Output of a DFT surrogate for known or invented materials.

crystal	space group	functional	room-temperature resistivity [μΩ-cm]
Cs7Ag3	P-3m1	ML-GGA-PBEsol	51